Cu3Si2PdC2O12 (space group R3) | ML-r2SCAN+U | saturation magnetisation μ_0M_s 0.052 T
Tm2SnGe3Te7 (space group P-1), evaluated at temperature T = 300 K | ML-r2SCAN+rVV10 | lattice contribution to the thermal conductivity 0.88 W m-1 K-1
BaNbVO6 (space group P3) | ML-HSE06 | estimated E_g^SOC 4.19 eV
RbFC3O2 (space group P2_1/c) | ML-r2SCAN | isochoric specific heat capacity (298 K) 0.603 J/g·K
Li4Nd3Au4 (space group Immm) | ML-r2SCAN | single-crystal elastic constant C66 31.0 GPa
Ti4Nb3Cu (space group Im-3m) | ML-r2SCAN | largest atomic magnetic moment 0.67 Bohr magnetons
Mg2Rh2In3 (space group C2/m) | ML-r2SCAN | interband contribution to ε_2 at 1.25 eV 22.3
RbGd2CuO4 (space group Cmcm) | ML-r2SCAN | largest atomic magnetic moment 6.9 Bohr magnetons
NiAsO3 (space group R-3), evaluated at temperature T = 300 K | ML-r2SCAN+rVV10 | τ_median of heat-conducting phonons 22.5 ps
LaPtAl3 (space group I-4m2) | ML-r2SCAN | single-crystal elastic constant C12 51 GPa
NaSe2F9 (space group Pc) | ML-r2SCAN shifted to the HSE06 gap | photon energy at which the direct absorption coefficient reaches 1 μm⁻¹ 6.69 eV
LuMn4Al8 (space group I4/mmm) | ML-r2SCAN | visible light transmittance of a 10 nm film 24.8 %